crystal & symmetry & system & method & remark & (+1/0) level relative to the valence band maximum [eV] \\
\hline
CsAg5Te3 & P4_2/mnm, tetragonal & hydrogen interstitial & ML-r2SCAN+rVV10 with HSE06 band edges & further charges may be stable & 0.45 \\
ZnBe3Te4 & P-43m & Cr on Zn's site & ML-hybrid DFT (HSE06) & further charges may be stable & 0.09 \\
K2O & Fm-3m, cubic & native potassium interstitial & ML-hybrid DFT (HSE06) & further charges may be stable & 3.20 \\
AgInSnSe4 & I-4, tetragonal & substitutional chromium on the indium site & ML-r2SCAN+rVV10 with HSE06 band edges & further charges may be stable & 0.42 \\
Ba2Ge2AsP3 & C2, monoclinic & substitutional tantalum on the germanium site & ML-hybrid DFT (HSE06) & further charges may be stable & 0.93 \\
In2GeSe4 & Pnma, orthorhombic & indium antisite on the germanium site & ML-hybrid DFT (HSE06) & further charges may be stable & 0.52 \\
BaCO3 & Pnma & Ru on O's site & ML-hybrid DFT (HSE06) & further charges may be stable & 2.31 \\
Ga3S7 & P2_1, monoclinic & substitutional tin on the gallium site & ML-r2SCAN+rVV10 with HSE06 band edges & further charges may be stable & 1.23 \\
CuMg4Zn4Be6AlTe16 & I-4 & Sb on Be's site & ML-r2SCAN+rVV10 with HSE06 band edges & further charges may be stable & 1.20 \\
Na2HgSnTe4 & I-42m, tetragonal & substitutional lanthanum on the mercury site & ML-r2SCAN+rVV10 with HSE06 band edges & further charges may be stable & 0.91 \\
AgScSe2 & Cc, monoclinic & silver antisite on the scandium site & ML-DD-RSH-CAM & further charges may be stable & 0.01 \\
Y2O3 & Pnma, orthorhombic & substitutional sodium on the oxygen site & ML-r2SCAN with HSE06 band edges & further charges may be stable & 3.99 \\
La2U2GeO11 & P6_3mc, hexagonal & substitutional chlorine on the oxygen site & ML-hybrid DFT (HSE06) & further charges may be stable & 2.33 \\
ErScO3 & P6_3cm, hexagonal & scandium antisite on the erbium site & ML-r2SCAN with HSE06 band edges & further charges may be stable; 4f levels left out & 0.66 \\
KCu2NbSe4 & Ama2, orthorhombic & substitutional magnesium on the copper site & ML-r2SCAN+rVV10 with HSE06 band edges & further charges may be stable & 1.49 \\
BaTaF7 & Pa-3, cubic & substitutional sulfur on the fluorine site & ML-r2SCAN with HSE06 band edges & further charges may be stable & 3.81 \\
Mg2BeN2 & I4/mmm & interstitial N & ML-r2SCAN with HSE06 band edges & further charges may be stable & 0.64 \\
Sr3(BO3)P & P6_3/mmc, hexagonal & substitutional sulfur on the phosphorus site & ML-hybrid DFT (HSE06) & further charges may be stable & 2.75 \\
HgCdSeS & R3m, rhombohedral & substitutional indium on the cadmium site & ML-hybrid DFT (HSE06) & further charges may be stable & 0.66 \\
Li5AlH2F6 & P4_332, cubic & native aluminum interstitial & ML-r2SCAN with HSE06 band edges & further charges may be stable & 5.55 \\
RbSbH2Cl8 & P-1, triclinic & native antimony interstitial & ML-r2SCAN+rVV10 with HSE06 band edges & further charges may be stable & 2.07 \\
Ba2Sr2BeO5 & P2_1/m, monoclinic & oxygen monovacancy & ML-r2SCAN with HSE06 band edges & further charges may be stable & 3.73 \\
RhGeTe & Pbca, orthorhombic & substitutional arsenic on the tellurium site & ML-hybrid DFT (HSE06) & further charges may be stable & 0.04 \\
kesterite Cu2MgSnSe4 & - & substitutional zinc on the copper site & ML-hybrid DFT (HSE06) & further charges may be stable & 0.99 \\